Estimated by a model fitted to DFT

P6222 NbSi2(0001) on C2/m CuAl(10-1) by surrogate r²SCAN+rVV10 => work of separation per unit area 2.99 J/m2
Im-3m Na(110) on I4/mmm NbGa3(101) by surrogate r²SCAN+rVV10 => work of separation per unit area 1.41 J/m2
Pd2B (101) [Pnnm]/CuAl (10-1) [C2/m] by surrogate r²SCAN+rVV10 => work of separation per unit area 2.99 J/m2
HfMo2 (111) [Fd-3m]/K2Pt (111) [Fm-3m] by surrogate r²SCAN+rVV10 (remark: this method failed a lab check: work of separation) => work of separation per unit area 2.17 J/m2
LuMg (111) [Pm-3m]/Ta2N (0001) [P-31m] by surrogate r²SCAN+rVV10 => work of separation per unit area 3.79 J/m2
ThN (111) [Fm-3m]/Al (110) [Fm-3m] by surrogate r²SCAN+rVV10 => work of separation per unit area 2.59 J/m2
Pd (001)/SrHfO3 (001) interface by surrogate r²SCAN+rVV10 (remark: this method failed a lab check: a work of adhesion's change between two substrates) => interface separation energy 1.5 J/m2
Tl (0001)/WSi2 (001) interface by surrogate r²SCAN+rVV10 (remark: this method has passed no lab check, and failed one on pairs that react) => interface separation energy 1.52 J/m2
Pd (111) [Fm-3m]/LaNbO4 (110) [C2/c] by surrogate r²SCAN+rVV10 (remark: this method failed a lab check: work of separation) => work of separation per unit area 1.04 J/m2
NdZn (100) [Pm-3m]/SrMg (111) [Pm-3m] by surrogate r²SCAN+rVV10 => work of separation per unit area 1.76 J/m2
Nb5Se4 (100) [I4/m]/TbZn (110) [Pm-3m] by surrogate r²SCAN+rVV10 => work of separation per unit area 1.55 J/m2
PtSi (101) [Pnma]/PtSn2 (110) [Fm-3m] by surrogate r²SCAN+rVV10 => work of separation per unit area 1.95 J/m2
R-3m NaInS2(10-14) on Cmce BaB2Se6(001) by surrogate r²SCAN+rVV10 => work of separation per unit area 0.29 J/m2
I-42d CdSnAs2(110) on Fd-3m C(110) by surrogate r²SCAN+rVV10 => work of separation per unit area 2.44 J/m2
LaSb (100) [Fm-3m]/BaNiF6 (11-20) [R-3m] by surrogate r²SCAN+rVV10 (remark: this method failed a lab check: work of separation) => work of separation per unit area 2.7 J/m2
Pt3Te4 (0001) [R-3m]/PdSe (100) [P4_2/mbc] by surrogate r²SCAN+rVV10 (remark: this method failed a lab check: work of separation) => work of separation per unit area 0.68 J/m2
Pt2Ge3 (001) [Pnma]/Ni2In3 (10-10) [P-3m1] by surrogate r²SCAN+rVV10 => work of separation per unit area 2.23 J/m2
Li2CeP2 (10-11) [P-3m1]/SrCuAs (11-20) [P6_3/mmc] by surrogate r²SCAN+rVV10 => work of separation per unit area 1.3 J/m2
K (110)/Sn-terminated SrSnO3 (010) interface by surrogate r²SCAN+rVV10 (remark: this method failed a lab check: a work of adhesion's change between two substrates) => interface separation energy 1.56 J/m2
TaB2 (0001) [P6/mmm]/GdAlO3 (110) [Pnma] by surrogate r²SCAN+rVV10 (remark: this method failed a lab check: work of separation) => work of separation per unit area 1.94 J/m2
Zn2V2O7 (021) [C2/m]/La2Hf2O7 (110) [Fd-3m] by surrogate r²SCAN+rVV10 => work of separation per unit area 0.5 J/m2
Co2FeAl (111) [Fm-3m]/Ag2BaSnSe4 (010) [I222] by surrogate r²SCAN+rVV10 (remark: this method failed a lab check: work of separation) => work of separation per unit area 2.24 J/m2
LaPb3 (110) [Pm-3m]/Zr2InN (0001) [P6_3/mmc] by surrogate r²SCAN+rVV10 => work of separation per unit area 2.48 J/m2
Pt (111)/MoO3 (100) interface by surrogate r²SCAN+rVV10 (remark: this method failed a lab check: a work of adhesion's change between two substrates) => interface separation energy 0.67 J/m2